Estimates from a network trained on simulations for real and hypothetical materials.

Crystal; Symmetry; System; Theory; Remark; Result
Mn2NbSb4Te4Pd6; No. 38; -; ML-r²SCAN; -; formation energy from the elements -0.40 eV per atom
Li2GaAlS4; No. 82; (001) surface plane; ML-r2SCAN+rVV10; -; ionization potential (IP) 6.10 eV
Sr0.5Pb0.5Sn0.75Ti0.25O3/sodium antimonate heterojunction, strained to K0.5Na0.5TaO3 (001); -; -; an ML model of a dielectric-dependent hybrid+SOC; this method failed a lab check; VBM of Sr0.5Pb0.5Sn0.75Ti0.25O3 relative to NaSbO3 1.44 eV
Hf2Ga3 in contact with AlGaAs2(110); -; -; ML-r²SCAN; -; specific interface energy γi 0.92 J/m²